Estimates, from a fitted model

Columns: ML-estimated elastic stiffness constant C33 [GPa]; ML-estimated compression modulus [GPa]; ML-estimated Debye temperature θ_D [kelvin]
Gd9Y3NiPt6 is 111 80 183
MgSnS3 is 102 59 311
LuCo2B2C is 327 210 423
Zr0.43Ti0.57O2 is 323 170 611
ErCu2Ge2 is 186 100 330
Yb7ScCo4Ge12 is 163 100 280
TbCeO3 is 228 140 381
SnC is 244 140 465
HgH is 33.9 21 113
SrScSi4As7 is 111 59 313
TiTe0.08Se1.92 is 38.7 38 230
Mg0.98Fe0.02O2H2 is 49.9 42 578
NdB2 is 291 140 557